These calculated values have been blurred a little, so none is exact

approximate HSE06 run on baddeleyite-type hafnium(IV) oxide, Sc-Sc pair (Sc_Hf–Sc_Hf) finished: binding energy (neutral defects, energy cost of separating the pair) = 0.75 eV
approximate HSE06 run on alpha-quartz silicon(IV) oxide (space group P3_221), F-P pair (F_i–P_Si) (remark: F_i(+1) can rearrange into a lower defect; F_i can rearrange into a lower defect) finished: binding energy (p-type limit, EF = Ev, energy cost of separating the pair) = -0.82 eV